Compound  Symmetry  Functional  Remark  ω<sub>max</sub>(Γ) [cm-1]
BiAs<sub>3</sub>O<sub>6</sub>  P-1  ML-r2SCANh  without LO-TO splitting  825